| Compound | Symmetry | Case | Method | Remark | Result |
|---|---|---|---|---|---|
| InZrTaN4 | C2/m | - | ML-DFT (r2SCAN) | - | ion-clamped dielectric constant 9.4 |
| Fe(110) on HfO2(−111) (baddeleyite structure) | - | - | ML-r2SCAN+rVV10 | this method failed a lab check | reversible work per unit area to separate the interface into two free surfaces 1.70 J m-2 |
| Sc2Si2O7 | P4_32_12 | fluorine interstitial | an ML model of the study of a defect (r2SCAN, against HSE06's band edges) | further charges may be stable | defect formation energy for a midgap Fermi level, minimized over the allowed atomic chemical potentials 1.84 eV |
| Sr3Al4O9 | P-1 | neutral aluminum vacancy, Al-rich | ML-DFT (r2SCAN) | - | E_form 11.83 eV |
| ML WSe2/Td-MoTe2 interface | - | - | ML-r2SCAN+rVV10 with HSE06 band edges | this method failed a lab check | barrier height ΦBn 1.21 eV |
| a-Al2O3–Pb3Cd interface | - | - | ML-DFT (r2SCAN) | a learned potential made the glass; this method failed a lab check | WF_eff 4.00 eV |
| InAs–In0.1875Al0.8125As0.125Sb0.875 heterointerface on AlP0.25Sb0.75(001) | - | - | ML-HSE06 with spin–orbit coupling | this method failed a lab check | valence-band offset (InAs minus In0.1875Al0.8125As0.125Sb0.875) -0.33 eV |
| Rb3TaTe4 | Pnma | (001) surface, from the bulk band edges | ML-hybrid DFT (HSE06) | - | ionization potential 4.56 eV |
| Ba2SbO2SBr | P2_1/m | - | ML-r2SCAN+rVV10 | - | heat of formation -2.30 eV/atom |
| Sc2AsTe (10-10) surface | P6_3/mmc | - | ML-RPBE | - | HCOO adsorption energy (RPBE) -2.68 eV |
| AuSn(0001) on top of Nb2O5(100) | - | - | ML-r2SCAN+rVV10 with HSE06 band edges | this method failed a lab check | barrier height ΦBn 0.18 eV |
| Ti5VCo6Ni3Ru7 | F-43m | - | ML-DFT (r2SCAN) | - | ωp 2.78 eV |